* O₉W₄ (space group C2/c): ML-r2SCAN meta-GGA elastic shear modulus 98 GPa
* SrGaAgSe4 (space group P4/nbm), Ag and Ga on each other's sites, charge: 0: ML-r²SCAN+rVV10 E_f (close antisite pair) 1.02 eV
* MgCdAu2Ga2 (space group R3), (01-15) surface: ML-r2SCAN meta-GGA work function Φ 4.15 eV
* As₈Cu₄Hg₃Sr₆Zn (space group Cmc2₁), v_Sr center, optimal growth conditions for forming the defect: ML-r²SCAN with HSE06 band edges (remark: further charges may be stable) defect formation energy at mid-gap 0.92 eV